P4/nmm LaSF(001) on P43212 ZnP2(001) / ML-r2SCAN+rVV10 with HSE06 band edges / valence offset (film less substrate): -1.56 eV
Pnma SrGd2O4(100) on C2/m BiSe2(10-1) / ML-r2SCAN+rVV10 with HSE06 band edges (remark: 4f levels left out) / valence offset (film less substrate): -1.19 eV
film of orthorhombic CaB2O4 (001) on cubic GaAs (110) / ML-r2SCAN+rVV10 with HSE06 band edges / valence offset (film less substrate): -3.29 eV
film of monoclinic Cu2SnS3 (010) on cubic InP (110) / ML-r2SCAN+rVV10 with HSE06 band edges / valence offset (film less substrate): 0.47 eV
film of monoclinic ScTaO4 (010) on hexagonal WSe2 (0001) / ML-r2SCAN+rVV10 with HSE06 band edges / valence offset (film less substrate): -2.90 eV
film of anti-bixbyite Mg3P2 (110) on pyrite-type RuTe2 (110) / ML-r2SCAN+rVV10 with HSE06 band edges / valence offset (film less substrate): -0.36 eV
film of monoclinic InTaO4 (010) on cubic Si (111) / ML-r2SCAN+rVV10 with HSE06 band edges / valence offset (film less substrate): -3.61 eV
film of cubic ZnSe2 (110) on cubic Ge (110) / ML-r2SCAN+rVV10 with HSE06 band edges / valence offset (film less substrate): -0.73 eV
film of tetragonal InGaP2 (001) [zincblende (100)] on cubic CoAl2O4 (110) / ML-r2SCAN+rVV10 with HSE06 band edges / valence offset (film less substrate): 1.84 eV
film of trigonal MgO2H2 (0001) on cubic BaSnO3 (100) / ML-r2SCAN+rVV10 with HSE06 band edges / valence offset (film less substrate): -1.10 eV
film of orthorhombic MoO3 (100) on tetragonal BaTiO3 (110) / ML-r2SCAN+rVV10 with HSE06 band edges / valence offset (film less substrate): -2.26 eV
film of orthorhombic Ba2ZnBi2 (010) on hexagonal WS2 (0001) / ML-r2SCAN+rVV10 with HSE06 band edges / valence offset (film less substrate): 1.48 eV